Estimates, from a fitted model

# ML-estimated band gap energy [eV]; ML-estimated thermal conductivity [W/(m K)]; ML-estimated Young modulus [GPa]; ML-estimated static dielectric constant
Cu<sub>3</sub>VSSe<sub>3</sub>: 1.21 2.70 59 7.6
Rb1.54Zn0.97Te7.03O16 [I4/m]: 3.44 1.07 51 19
K<sub>2</sub>ZrBi<sub>8</sub>Se<sub>15</sub>: 0.60 0.54 41.5 66
BaTl<sub>2</sub>S<sub>2</sub>: 2.11 0.83 35.1 21
Na2MoO3: 1.51 5.3 131 10
Ag6PBr0.98Cl0.02O5: 2.10 0.69 42.4 10
RuSi<sub>0.36</sub>Ge<sub>0.64</sub>: 0.21 5.8 237 47
Mg<sub>0.63</sub>Mn<sub>0.37</sub>GeN<sub>2</sub>: 2.99 10.3 203 10
K1.92Li0.08O: 2.90 2.03 35.4 9
CuNb<sub>0.2</sub>V<sub>0.8</sub>N<sub>2</sub>: 1.14 6.5 164 19
Pt(AuS)2: 1.28 4.72 41.7 12
Te<sub>0.1</sub>CsSe<sub>0.9</sub>: 1.81 0.436 18.2 7.2
AgGaGeTe4: 0.85 1.06 43.0 14
HBrO<sub>2</sub> [Imm2, no. 44]: 3.14 1.86 23.4 5.6
AlTeRh: 1.20 9.2 127 20
RbEuZnMo<sub>3</sub>O<sub>12</sub>: 2.86 2.19 70 9
Cs<sub>2</sub>Y<sub>3</sub>TlNi<sub>2</sub>S<sub>8</sub>: 1.24 0.91 56 14
Mg<sub>2</sub>SiSe<sub>4</sub>: 3.02 1.66 67 10
O<sub>2</sub>SeS<sub>2</sub>Cl<sub>2</sub> [P2<sub>1</sub>/c, no. 14]: 2.82 1.34 15.8 6.0
PrErCoO<sub>3</sub>: 1.16 2.03 171 20
CuAl0.56Ga0.44Te2: 1.59 4.22 64 11
RbPrSiSe<sub>4</sub>: 2.70 0.80 32.4 11
Ag3SBr0.55I0.45: 1.03 0.246 30.6 15
RbPr(TeO<sub>3</sub>)<sub>2</sub>: 3.51 1.11 54 13